# Values estimated by a neural network for possibly hypothetical materials

Calculations on MgTiCo2B5 (space group P-3m1) with ML-r²SCAN yield a longitudinal sound velocity of 8.92 km/s.
With ML-r²SCAN, we obtain for Na3BiMg2O6 (space group C2/m) an elastic tensor component C13 of 41 GPa.
Calculations on Zn8Cd4Se15 (space group C2) with ML-r²SCAN+rVV10 yield an estimated volume deformation potential of the minimum direct band gap of -2.03 eV.
Calculations on Sr2AlSn3 (space group Cm) with ML-r²SCAN yield a total magnetic moment per atom of 0.000 μB per atom.
With ML-r²SCAN, we obtain for MgSnSi3O9 (space group P-6c2) a zero-point vibrational energy of 94 meV/atom.
Calculations on melt-quenched amorphous W0.63Nb0.2La0.17O2.645 with ML-r²SCAN+rVV10 (remark: a learned potential made the glass) yield an average bond length of 2.017 Å.
With ML-r²SCAN+U, we obtain for TeFeNb4O12 (space group P2_1) a sound velocity vT (shear mode) of 3.26 km/s.
Calculations on Cu(MgH3)(N3)2 (space group P-1) with ML-r²SCAN yield a r2SCAN gap without SOC of 1.15 eV.
With ML-r²SCAN, we obtain for GdAc2O4Cl (space group C2) a Fröhlich coupling constant α for electrons of 2.51.
Calculations on Ca2W2O7 (space group I41/a) with ML-r²SCAN+U yield an estimated smallest valence-to-conduction band separation at the same k-point of 1.37 eV.
Calculations on Ti4Ge4MoO16 (space group C2) with ML-r²SCAN+U yield a DOS effective mass md* of the conduction band of 6.9 m_e.
Calculations on Pd4Cu4Bi (space group I4/mmm) with ML-r²SCAN yield a bulk modulus B of 147 GPa.
With ML-r²SCAN+rVV10, we obtain for a Pb (111)/ZrO2-terminated BaZrO3 (001) stack (remark: this method failed a lab check) a work of adhesion Wad (at most 2γ_metal) of 0.56 J/m².
With ML-r²SCAN+rVV10, we obtain for SrS6F5 (space group Cmcm) a phonon band center of 260 1/cm.
With ML-r²SCAN+rVV10, we obtain for CoP3 (cobalt triphosphide) (space group Pm) a phonon free energy at 600 K of -44 meV/atom.
Calculations on N on O's site in RaO3 (space group P-421m) (in the growth that favours it most) with ML-r²SCAN+rVV10 with HSE06 band edges (remark: further charges may be stable) yield a defect formation energy of the +1 charge state for EF at the valence band edge of 1.52 eV.